| compound | symmetry | theory | interband part of Im ε(ω) at a photon energy of 2 eV |
|---|---|---|---|
| Hf3PtCu2 | P-3m1 | ML-r2SCAN meta-GGA | 13.8 |
| Y2Zr4C3N3 | No. 11 | ML-r2SCAN meta-GGA | 7.9 |